Machine-learning estimates, not calculations

monoclinic HfO2 in P21/c, Ti on Hf's site next to interstitial H by ML-HSE06 hybrid DFT -> binding energy Eb (isolated defects minus complex) for Fermi energy at mid-gap 0.2 eV